ML-r²SCAN+rVV10 gives WS2 (0001) on top of CaO (100), lattice match 2 (remark: this method failed a lab check) a work of separation of 0.4 J m⁻².

ML-r²SCAN+rVV10 gives RbPH (space group P1) a heat of formation of -0.4 eV/atom.